# ML estimates (not first-principles results)

AgCoSc₄ (space group F4̄3m, #216)
functional: ML-r2SCAN, quasi-harmonic to first order
αV/3 at 300 K (r2SCAN): 12 ppm/°C

Cr3W2O11 (space group I-4)
functional: ML-r2SCAN, quasi-harmonic to first order
αV/3 at 300 K (r2SCAN): 5 ppm/°C

RuPtTe (space group Pnma, #62)
functional: ML-r2SCAN, quasi-harmonic to first order
αV/3 at 300 K (r2SCAN): 10 ppm/°C

InTl₂Al₂YB₂S₁₂ (space group P2₁2₁2₁, #19)
functional: ML-r2SCAN+rVV10, quasi-harmonic to first order
αV/3 at 300 K (r2SCAN): 12 ppm/°C

Ni2Sn (space group P63/mmc)
functional: ML-r2SCAN
orientation-averaged linear expansion coefficient α(300 K): 15 ppm/°C

AlYN₂ (space group Pmc2₁, #26)
functional: ML-r2SCAN
orientation-averaged linear expansion coefficient α(300 K): 5 ppm/°C

Ba5Ca2Cr4Pt2O11 (space group P2/c)
functional: ML-r2SCAN
orientation-averaged linear expansion coefficient α(300 K): 11 ppm/°C

titanium monoboride (space group Cmcm, #63)
functional: ML-r2SCAN
orientation-averaged linear expansion coefficient α(300 K): 6 ppm/°C